Machine-learning estimates, not calculations

Compound; Symmetry; System; Theory; Result
α-quartz SiO2; -; Be interstitial paired with the As-on-Si substitution at nearest-neighbour distance; surrogate HSE06; binding energy (positive if they attract) (As_Si(-1) + Be_i(+2) → As_Si–Be_i(+1)) 4.23 eV
monoclinic HfO2; P21/c; nearest-neighbour pair of a single Br atom replacing O and Ca at a site normally held by Hf; estimated HSE06; stabilization energy of the pair in Br_O(+3) + Ca_Hf(0) → Br_O–Ca_Hf(+3) 1.14 eV
4H-SiC; -; nearest-neighbor pair of a S_C substitution and substitutional Pt on the C sublattice; ML-estimated HSE06; stabilization energy of the pair in Pt_C(0) + S_C(+2) → Pt_C–S_C(+2) 0.31 eV
alpha-Al2O3; R-3c; nearest-neighbor pair of a fluorine interstitial and calcium replacing an aluminum atom; estimated HSE06; binding energy (positive if they attract) (Fermi level at the conduction band's bottom) 0.23 eV
monoclinic ZrO2; P21/c; Li at an interstitial site as a nearest neighbour of the Ba_Zr substitutional defect; surrogate HSE06; energy gain upon Ba_Zr(-2) + Li_i(+1) → Ba_Zr–Li_i(-1) 0.64 eV